Output of a DFT surrogate for materials that may not exist (not simulated directly).

compound & method & remark & p-type SBH [eV] \\
\hline
BaSiN2(010) contacted by Cu(110), lattice match 2 & ML-r2SCAN+rVV10 with HSE06 band edges & this method failed a lab check & 1.1 \\
I4/mmm In(110) on Fm-3m ScN(100) & ML-r2SCAN+rVV10 with HSE06 band edges & this method failed a lab check & 1.0 \\
I4/mmm SrGa4(101) on Ia-3 Sc2O3(110) & ML-r2SCAN+rVV10 with HSE06 band edges & this method failed a lab check & 4.2 \\
MgBr2(0001) contacted by PdCoO2(0001), lattice match 2 & ML-r2SCAN+rVV10 with HSE06 band edges & this method failed a lab check & 4.8 \\
SrCuAs(10-10) contacted by HfC(100) & ML-r2SCAN+rVV10 with HSE06 band edges & this method failed a lab check & -0.2 \\
hexagonal ZnS(10-10) [4H polytype] contacted by HoTl(110) & ML-r2SCAN+rVV10 with HSE06 band edges & this method failed a lab check; 4f levels left out & 2.4 \\
MgTe2(100) contacted by Co2Si(001) & ML-r2SCAN+rVV10 with HSE06 band edges & this method failed a lab check & 0.6 \\
Na3PaF8(001) contacted by VN(100) & ML-r2SCAN+rVV10 with HSE06 band edges & this method failed a lab check & 5.5 \\
CaO(100) contacted by ZrH2(112), lattice match 2 & ML-r2SCAN+rVV10 with HSE06 band edges & this method failed a lab check & 4.1 \\
YInO3(10-10) contacted by MnPt(001) & ML-r2SCAN+rVV10 with HSE06 band edges & this method failed a lab check & 3.3 \\
P42/mnm IrO2(110) on P-4m2 Ga2AsP(100) [zincblende (110)], fit 3 & ML-r2SCAN+rVV10 with HSE06 band edges & this method failed a lab check & 0.6 \\
BaTe3(001) contacted by SrTl(111) & ML-r2SCAN+rVV10 with HSE06 band edges & this method failed a lab check & 1.1 \\
Cmce Ga(100) on Pnma GeS(100) & ML-r2SCAN+rVV10 with HSE06 band edges & this method failed a lab check & 0.8 \\
NaNO3(10-14) contacted by Mo2N(001) & ML-r2SCAN+rVV10 with HSE06 band edges & this method failed a lab check & 4.2 \\
NdScO3(001) contacted by Li(110) & ML-r2SCAN+rVV10 with HSE06 band edges & this method failed a lab check; 4f levels left out & 4.3 \\
Ba5Sb4(201) contacted by Ag(111) & ML-r2SCAN+rVV10 with HSE06 band edges & this method failed a lab check & 0.4 \\
Cmcm ZrSi(010) on R-3m BaGeF6(01-12) & ML-r2SCAN+rVV10 with HSE06 band edges & this method failed a lab check & 7.0 \\
Pr2O2Se(0001) contacted by IrO2(101), lattice match 2 & ML-r2SCAN+rVV10 with HSE06 band edges & this method failed a lab check; 4f levels left out & 1.0 \\
CuAlTe2(001) contacted by TiSb2(110) & ML-r2SCAN+rVV10 with HSE06 band edges & this method failed a lab check & 0.5 \\
monoclinic HfZrO4(001) [ferroelectric hafnia (100)] contacted by B13C2(01-12) & ML-r2SCAN+rVV10 with HSE06 band edges & this method failed a lab check & 4.1 \\
Cu2O(110) contacted by NiSb2(110) & ML-r2SCAN+rVV10 with HSE06 band edges & this method failed a lab check & 0.9 \\
ZrS3(001) contacted by Pt6Si5(001) & ML-r2SCAN+rVV10 with HSE06 band edges & this method failed a lab check & 1.7 \\
cubic ZnO(100) contacted by NdZn(100) & ML-r2SCAN+rVV10 with HSE06 band edges & this method failed a lab check; 4f levels left out & 2.8 \\
Fm-3m Ag(110) on Ia-3 Dy2O3(110) & ML-r2SCAN+rVV10 with HSE06 band edges & this method failed a lab check; 4f levels left out & 3.3 \\